ML-r2SCAN meta-GGA gives Rb2Ac2Ga2Mo4O19 [Pbcn] an electron effective mass of 8.4 m₀.
ML-HSE06 + spin-orbit coupling gives the interface of In₀.₈₇₅Ga₀.₁₂₅P with GaAs₀.₆₂₅P₀.₃₇₅ on a (001) GaP substrate (remark: this method failed a lab check) a CBM of GaAs₀.₆₂₅P₀.₃₇₅ relative to In₀.₈₇₅Ga₀.₁₂₅P of 0.44 eV.
ML-r2SCAN meta-GGA gives SrLaHf [P2₁/m, no. 11] a plasma frequency of 2.09 eV.
ML-r²SCAN+rVV10 gives SrCa₅PbI₂Br₁₂ [Pc, no. 7] a hole eff. mass of 4.2 m₀.
ML-r²SCAN+rVV10 predicts that Ba₂HfS₄(110) (I4/mmm) with an Ag(111) (Fm3̄m) overlayer (remark: this method failed a lab check) has an interface separation energy of 0.86 J m-2.
ML-r2SCAN meta-GGA predicts that NiPd₆Cu [P1̄, no. 2] has an estimated energy band gap of 0.00 eV.
ML-r2SCAN meta-GGA predicts that the Si(110)/Er₅Si₃ interface, with La segregated at the interface has an interface energy of 0.16 J m-2.
ML-r2SCAN meta-GGA gives LaSc₃Ga₆Mo₃O₂₁ [C2/c, no. 15] (T/K = 300) a κ_L (isotopically pure) of 5.4 W/(m K).
ML-r2SCAN meta-GGA predicts that SiO₂-Sc₂O₃-Y₂O₃-Ta₂O₅ glass (molar ratio 59.2:21.8:13.4:5.6) (remark: a learned potential made the glass) has a per-atom formation energy of -3.32 eV atom⁻¹.
ML-r²SCAN+rVV10 predicts that ordered Cd₀.₅Zn₀.₅As [Pca2₁, no. 29] has an estimated energy band gap of 0.44 eV.
ML-r²SCAN+rVV10 predicts that Zn₂Si (111) [Fm3̄m, no. 225] has an IP of 4.18 eV.
ML-r²SCAN with hybrid band edges predicts that amorphous Ti1O1.22N0.52 on InAlAs2 (remark: a learned potential made the glass; this method failed a lab check) has a conduction band discontinuity (barrier for electrons) of 0.13 eV.
ML-r²SCAN+U predicts that CuNb₂O₆ [P1̄, no. 2] has a hole eff. mass of 6.0 m₀.
ML-r2SCAN meta-GGA gives RbMnN₂ [Fd3̄m, no. 227] (remark: without LO-TO splitting) a maximum zone-center phonon frequency (no LO-TO splitting) of 908 1/cm.
ML-r2SCAN meta-GGA predicts that Ga₇₁C₂₉ glass (density 2.253 g/cm³) (remark: a learned potential made the glass) has an ε_s of 18.3.
an ML model of the study of adsorption in HSE06 (starting from r²SCAN+rVV10's structures) gives Ba₃GaSb₃ (001) [Cmce, no. 64] a hybrid-DFT (HSE06) adsorption energy for *S of -0.84 eV.
ML-DFT (PBEsol) predicts that FeSi₃ [Fmmm, no. 69] has an E_form of -0.26 eV atom⁻¹.
ML-r2SCAN meta-GGA predicts that Hf₂Ni₆Ga (112̄0) [P3̄m1, no. 164] has a surface formation energy of 2.16 J m-2.
ML-r²SCAN with hybrid band edges gives an a-Ga₀.₉B₀.₁O₁.₅ gate dielectric on 4H-SiC (remark: a learned potential made the glass; this method failed a lab check) a conduction band discontinuity (barrier for electrons) of -0.80 eV.
ML-r²SCAN with HSE06 band edges gives an O self-interstitial (Oᵢ) in GeB₂O₄ [Ama2, no. 40] (Δμ at the growth limit of lowest defect ΔH_f) (remark: further charges may be stable) a midgap formation energy of 3.30 eV.
ML-r²SCAN+rVV10 predicts that Cu(111) on ZrSi2(001) (C49 structure) (remark: this method failed a lab check) has a work of interfacial separation per unit area of 2.92 J m-2.
ML-r2SCAN meta-GGA gives a neutral Mn vacancy (V(Mn)) in Lu₂Mn₂O₃Se₂ [I4/mmm, no. 139] (Mn-rich conditions) a defect formation energy of 1.26 eV.
an ML model of the study of adsorption in HSE06+D4 (starting from r²SCAN's structures) gives the (0001) surface of CaNb18Sn15 [P6/mmm] a HSE06+D4 adsorption energy of fluorine of -2.18 eV.
ML-r²SCAN+rVV10 predicts that LaRh(001) (Cmcm) with a Cu₃Al(001) (Pmmn) overlayer (remark: this method failed a lab check) has an interface separation energy of 2.59 J m-2.